Surrogate-model predictions

At the ML-r2SCAN+rVV10 level, P63/mmc Mo2GaC(0001) on Cmcm Nb2B3(010) shows a work of separation of 4.6 J/m². At the ML-r2SCAN+rVV10 level, Pnma Cr3C2(100) on Pm-3m CsPbCl3(110) (remark: this method failed a lab check: work of separation) shows a work of separation of 1.31 J/m². At the ML-r2SCAN+rVV10 level, orthorhombic BaZnF4(010) on top of orthorhombic Ba2In2O5(100) shows a work of separation of 1.05 J/m². According to ML-r2SCAN+rVV10, orthorhombic Sc2Te3(001) on top of cubic IrP3(110) has a work of separation of 1.46 J/m². At the ML-r2SCAN+rVV10 level, cubic ScAl3(110) on top of cubic LaPt2(100) shows a work of separation of 2.92 J/m². According to ML-r2SCAN+rVV10, Li(110) on top of cubic perovskite-type KMgF3(110) (remark: this method failed a lab check: a work of adhesion's change between two substrates) has a work of separation of 0.73 J/m². At the ML-r2SCAN+rVV10 level, cubic Ni(110) on top of hexagonal ThNi2(0001) shows a work of separation of 4.94 J/m². At the ML-r2SCAN+rVV10 level, tetragonal PbClF(001) on top of cubic RbCl(100) shows a work of separation of 0.22 J/m². According to ML-r2SCAN+rVV10, hexagonal Hf(10-10) on top of trigonal Ag2F(01-11) has a work of separation of 3.56 J/m². According to ML-r2SCAN+rVV10, P4/nmm ZrSiS(001) on Pnma CaZrO3(010) (remark: this method failed a lab check: work of separation) has a work of separation of 0.58 J/m². According to ML-r2SCAN+rVV10, hexagonal TiB2(10-12) on top of rhombohedral Bi2Se3(0001) (remark: this method failed a lab check: work of separation) has a work of separation of 1.89 J/m². At the ML-r2SCAN+rVV10 level, tetragonal Y2BiO2(103) on top of tetragonal Hf3Te2(001) shows a work of separation of 0.43 J/m². According to ML-r2SCAN+rVV10, monoclinic LaTaO4(100) on top of tetragonal MgSb2O6(001) has a work of separation of 1.46 J/m². At the ML-r2SCAN+rVV10 level, Ce(111) on Co-ended CoSi(111) (FeSi structure) (remark: this method has passed no lab check, and failed one on pairs that react) shows a work of separation of 3.33 J/m². According to ML-r2SCAN+rVV10, orthorhombic ScSi(001) on top of hexagonal Mg(0001) has a work of separation of 1.29 J/m². According to ML-r2SCAN+rVV10, Pm-3m YPd3(100) on Fm-3m RbI(100) (remark: this method failed a lab check: work of separation) has a work of separation of 0.74 J/m².